A fitted model's guesses for materials that may not exist.

With ML-r2SCAN meta-GGA, we obtain for amorphous 51.3TiO2–41.7ZrO2–7La2O3 (mol%) (remark: a learned potential made the glass) a static dielectric constant of 26.4.
With ML-r2SCAN meta-GGA, we obtain for a-Hf0.63Y0.31Si0.06O1.632N0.142 (remark: a learned potential made the glass) a static dielectric constant of 18.9.
With ML-r2SCAN meta-GGA, we obtain for amorphous 25Y2O3–48.5SiO2–22.7Al2O3–3.8La2O3 (mol%) (remark: a learned potential made the glass) a static dielectric constant of 10.8.
Calculations on amorphous 35.1La2O3–64.9SiO2 (mol%) with ML-r2SCAN meta-GGA (remark: a learned potential made the glass) yield a static dielectric constant of 14.6.
Calculations on a-Hf0.52Si0.48O1.195N0.537 with ML-r2SCAN meta-GGA (remark: a learned potential made the glass) yield a static dielectric constant of 12.9.
With ML-r2SCAN meta-GGA, we obtain for amorphous 41.2Ta2O5–26.9In2O3–31.9SiO2 (mol%) (remark: a learned potential made the glass) a static dielectric constant of 13.9.
Calculations on amorphous 50PbO–38.9TiO2–6.1Bi2O3–5La2O3 (mol%) with ML-r2SCAN meta-GGA (remark: a learned potential made the glass) yield a static dielectric constant of 23.7.
Calculations on amorphous Si39Ge15Se46 with ML-r2SCAN meta-GGA (remark: a learned potential made the glass) yield a static dielectric constant of 10.3.
Calculations on amorphous La33H33C34 at 2.361 g/cm³ with ML-r2SCAN meta-GGA (remark: a learned potential made the glass) yield a static dielectric constant of 16.9.
Calculations on a-Si31As19Se39Al11 with ML-r2SCAN meta-GGA (remark: a learned potential made the glass) yield a static dielectric constant of 9.1.
With ML-r2SCAN meta-GGA, we obtain for amorphous 48.5SnO2–21.2In2O3–30.3MgO (mol%) (remark: a learned potential made the glass) a static dielectric constant of 14.5.
Calculations on amorphous B82Si18 oxynitride with 16% N with ML-r2SCAN meta-GGA (remark: a learned potential made the glass) yield a static dielectric constant of 3.84.
Calculations on a-Al0.6Si0.4O1.411N0.192 with ML-r2SCAN meta-GGA (remark: a learned potential made the glass) yield a static dielectric constant of 7.08.
With ML-r2SCAN meta-GGA, we obtain for a-Fe56H31N13 (ρ = 2.464 g/cm³) (remark: a learned potential made the glass) a static dielectric constant of 13.5.
Calculations on amorphous Si69B14Al13P4 oxide with ML-r2SCAN meta-GGA (remark: a learned potential made the glass) yield a static dielectric constant of 3.99.
Calculations on a-Al0.66Hf0.28Zr0.06O1.113N0.371 with ML-r2SCAN meta-GGA (remark: a learned potential made the glass) yield a static dielectric constant of 13.6.
With ML-r2SCAN meta-GGA, we obtain for amorphous Ni45Al37Si12P6 oxide (remark: a learned potential made the glass) a static dielectric constant of 8.6.
Calculations on amorphous H33Si24N34O9 at 1.978 g/cm³ with ML-r2SCAN meta-GGA (remark: a learned potential made the glass) yield a static dielectric constant of 4.75.
With ML-r2SCAN meta-GGA, we obtain for amorphous 38.1Ga2O3–56.1GeO2–5.8Al2O3 (mol%) (remark: a learned potential made the glass) a static dielectric constant of 9.7.
Calculations on amorphous 31.6Ta2O5–50SiO2–18.4WO3 (mol%) with ML-r2SCAN meta-GGA (remark: a learned potential made the glass) yield a static dielectric constant of 9.9.
With ML-r2SCAN meta-GGA, we obtain for amorphous 57.3GeO2–20.8TiO2–17.7TeO2–4.2Al2O3 (mol%) (remark: a learned potential made the glass) a static dielectric constant of 10.1.
Calculations on a-As10Ge17Se73 with ML-r2SCAN meta-GGA (remark: a learned potential made the glass) yield a static dielectric constant of 8.4.
With ML-r2SCAN meta-GGA, we obtain for amorphous 51.8Al2O3–26.8Y2O3–21.4SiO2 (mol%) (remark: a learned potential made the glass) a static dielectric constant of 10.7.
Calculations on a-BO0.6N0.6 with ML-r2SCAN meta-GGA (remark: a learned potential made the glass) yield a static dielectric constant of 4.66.
Calculations on amorphous 62.6In2O3–37.4MgO (mol%) with ML-r2SCAN meta-GGA (remark: a learned potential made the glass) yield a static dielectric constant of 14.8.
Calculations on amorphous 71Ta2O5–20Al2O3–9La2O3 (mol%) with ML-r2SCAN meta-GGA (remark: a learned potential made the glass) yield a static dielectric constant of 16.3.
Calculations on amorphous 39SiO2–34MgO–27PbO (mol%) with ML-r2SCAN meta-GGA (remark: a learned potential made the glass) yield a static dielectric constant of 10.5.
With ML-r2SCAN meta-GGA, we obtain for a-Al0.61Si0.35La0.04O0.591N0.723 (remark: a learned potential made the glass) a static dielectric constant of 9.9.
Calculations on amorphous 72.7SiO2–21.2Al2O3–6.1ZnO (mol%) with ML-r2SCAN meta-GGA (remark: a learned potential made the glass) yield a static dielectric constant of 5.23.
Calculations on amorphous Ni46Bi38Si16 oxide with ML-r2SCAN meta-GGA (remark: a learned potential made the glass) yield a static dielectric constant of 17.0.
Calculations on amorphous 28.9In2O3–27.3Ga2O3–43.8ZnO (mol%) with ML-r2SCAN meta-GGA (remark: a learned potential made the glass) yield a static dielectric constant of 13.8.
Calculations on amorphous Si58B37Zn5 oxide with ML-r2SCAN meta-GGA (remark: a learned potential made the glass) yield a static dielectric constant of 3.90.